At the ML-HSE level, cubic ordered Ba₀.₁₂₅Ca₀.₈₇₅F₂ [Fm3̄m] shows an estimated VBM–CBM gap of 9.00 eV.